A fitted model's guesses.

With ML-r²SCAN, we obtain for (Ta2O5)0.58(Al2O3)0.34(Nb2O5)0.08 glass (remark: a learned potential made the glass) a dielectric constant κ (static) of 14.0.
With ML-HSE, we obtain for Sc(NH2)3 (R-3c, no. 167) an estimated band-gap energy of 4.69 eV.